TaRh2Au (Pmmn) by ML-r2SCAN -> estimated band-gap energy 0.00 eV
K2MgSe2 (#5) by ML-r2SCAN -> estimated band-gap energy 2.78 eV